Formula	Space group	Functional	Remark	Result
Co(0001) coating on ZnO(101̄0)	-	ML-r2SCAN+rVV10	this method failed a lab check	work of separation 1.82 J m⁻²
cubic Ho₅Ni₂Pb₆Th₅	P4̄3m	ML-DFT-r2SCAN	-	resistivity ρ at 300 K 111 μΩ·cm
orthorhombic Au₆Mg₃Mn₆Ni₂Si	Fmm2	ML-DFT-r2SCAN	-	elastic shear modulus 38.2 GPa
rhombohedral CaNiO₆Si₂	R3̄	ML-r2SCAN+U+rVV10	-	estimated energy band gap 4.51 eV